Estimates, from a fitted model

Columns: ML-estimated band-gap energy [electronvolts]; ML-estimated highest optical phonon frequency [wavenumbers]; ML-estimated Debye temperature θ_D [K]; ML-estimated thermal conductivity [W/(m K)]
Li₃Lu₂VFe₂O₁₀ is 1.9 830 466 2.7
Eu₄Hg₉Ta₆Te₂₄Se₆ is 0.9 220 138 0.44
CsLi₅Se₃ is 3.5 380 276 1.9
Cs₀.₉₅Rb₀.₀₅Tl₀.₈₄Cl₃ is 2.5 290 132 0.48
Ge0.8TePb0.2 is 0.52 150 183 1.0
Li₂In₁.₉₂Ga₀.₀₈SiSe₆ is 2.6 460 219 1.5
Ga₁.₂Sb₀.₈Se₀.₁₅ is 0.67 250 254 4.7
CaTl₀.₂Ag₀.₈SbSe₃ is 1.3 210 199 0.46